Estimates only: a machine-learned model predicted what each named method would give, and no value below is a calculation or measurement. Some random noise has been added.

Property: relaxed work of adhesion; system: the Na (110)/B-terminated TiB2 (0001) (aluminium diboride type) interface after the addition of O at a coverage of 1.67 ML (remark: this method has passed no lab check, and failed one on pairs that react); surrogate r²SCAN+rVV10 value: 3.4 J/m².
We report the surrogate r²SCAN+rVV10 relaxed adhesion energy (work per area to split the interface, minimized over which surface keeps the impurity) for Nb (110) on MgF2 (101) (rutile type) with S at a dose of 2.6e14 cm^-2 where the two meet (remark: this method failed a lab check: a work of adhesion's change between two substrates) as about 0.6 J/m².
If you need the relaxed separation work (lower of the values for leaving the impurity on the film or on the substrate) for Na (110) bonded to TaN-terminated TaN (0001) (ε-TaN structure) with a sheet density of 5.4e14 O atoms per cm² in between (remark: this method has passed no lab check, and failed one on pairs that react), surrogate r²SCAN+rVV10 gives 2.6 J/m².
As for NiAl (110) on TiO2-terminated SrTiO3 (001) (cubic perovskite type) with 6.6 Zr atoms per square nanometre where the two meet (remark: this method failed a lab check: a work of adhesion's change between two substrates), the relaxed separation work with surrogate r²SCAN+rVV10 comes out at 3.21 J/m².
With exchange and correlation described by surrogate r²SCAN, the relaxed adhesion energy (work per area to split the interface, minimized over which surface keeps the impurity) for a film of Nb (110) on Si-terminated La2SiO5 (010) (X1 oxyorthosilicate type) with 4.8 atoms of C per square nanometre at the interface (remark: not checked against measurements) is 0.7 J/m².
For the relaxed interfacial work of separation for an interface holding F impurities at 6.7e14 cm⁻² between NiAl (110) and WSi-terminated W5Si3 (110) (W5Si3 type) (remark: not checked against measurements), the surrogate r²SCAN value is 0.8 J/m².
The surrogate r²SCAN number for the work of adhesion (energy per area to part the interface into relaxed surfaces, leaving the impurity where the energy is lower) of the Au (001)/MgO (001) (rock salt type) junction incorporating B at a coverage of 0.40 ML (remark: not checked against measurements) is 0.56 J/m².
What does surrogate r²SCAN give for the relaxed work of separation (cost per unit area of detaching the film, with the impurity on the more favourable face) of an overlayer of Sn (100) on Al-terminated V2AlC (0001) (211 MAX type) with 2.6e14 atoms/cm² of O at the buried interface (remark: not checked against measurements)? 0.8 J/m².
With the surrogate r²SCAN functional, the relaxed adhesion energy (work per area to split the interface, minimized over which surface keeps the impurity) for Ru (0001) on LaAlO3 (10-10) (rhombohedral perovskite type) with 7.1 atoms/nm² of N trapped beneath the film (remark: not checked against measurements) works out to 0.8 J/m².
The surrogate r²SCAN number for the work of separation after relaxation of AlF3 (01-12) (rhombohedral trifluoride type) covered first with 4.9e14 Mg atoms per square centimetre and then with TiAl (101) (remark: not checked against measurements) is about 0.68 J/m².
Entry for an interface holding 1.1e15 atoms/cm² of H between Ba (110) and TiN (110) (rock salt type) (remark: not checked against measurements): surrogate r²SCAN relaxed separation work (lower of the values for leaving the impurity on the film or on the substrate) = about 2.0 J/m².
We report the surrogate r²SCAN+rVV10 work of separation after relaxation for a layer of Sn (100) on a substrate of SnO (001) (litharge type) with Cl at a dose of 7.7e14 cm^-2 sandwiched between them (remark: this method failed a lab check: a work of adhesion's change between two substrates) as 0.4 J/m².
With exchange and correlation described by surrogate r²SCAN+rVV10, the work of separation (relaxed separated slabs minus the joined interface, per unit area, with the impurity on its preferred side) for LaOBr (001) (matlockite type) covered first with 3.6e14 P atoms per square centimetre and then with Sb (0001) (remark: this method failed a lab check: a work of adhesion's change between two substrates) is 0.36 J/m².
The table lists the surrogate r²SCAN relaxed work of separation (impurity left on the energetically preferred surface) for the Sb (0001)/CoSi2 (111) (fluorite type) interface with O at a coverage of 1.57 ML (remark: not checked against measurements) as 0.1 J/m².
In this work, the relaxed adhesion energy (work per area to split the interface, minimized over which surface keeps the impurity) for Ir (001) on CaF2 (111) (fluorite type) with a sheet density of 6.9e14 N atoms per cm² trapped beneath the film (remark: not checked against measurements) at the surrogate r²SCAN level is about 0.10 J/m².
In the surrogate r²SCAN description of the Ir (111)/HfO2 (101) (tetragonal zirconia structure) interface with 11.1 F atoms per square nanometre (remark: not checked against measurements), the relaxed adhesion energy (work per area to split the interface, minimized over which surface keeps the impurity) is 1.61 J/m².
For the impurity-modified work of separation for a film of Sn (100) on LaGaO3 (120) (orthorhombic perovskite type) with F impurities at 1.4e15 cm⁻² at the interface (remark: this method failed a lab check: a work of adhesion's change between two substrates), the surrogate r²SCAN+rVV10 value is 1.05 J/m².
